These calculated values have been blurred a little, so none is exact

{"formula": "wurtzite GaN", "case": "first-neighbour pair formed by a single Ca atom replacing Ga and a vacancy on the Ga sublattice", "xc": "approximate HSE06", "remark": "Ca_Ga–v_Ga can rearrange into a lower defect", "binding energy (positive if they attract) (Ca_Ga(-1) + v_Ga(-2) → Ca_Ga–v_Ga(-3)) [eV]": -0.41}
{"formula": "4H-silicon carbide", "case": "defect pair of vanadium replacing Si and Mg replacing Si", "xc": "approximate HSE06", "complex binding energy (isolated defects minus complex) for neutral pair from neutral constituents [eV]": 1.32}
{"formula": "monoclinic HfO2", "sg": "P21/c", "case": "C substituting for O paired with substitutional Y on the Hf sublattice", "xc": "approximate HSE06", "Fermi-level-dependent binding energy at the conduction band's bottom [eV]": -1.01}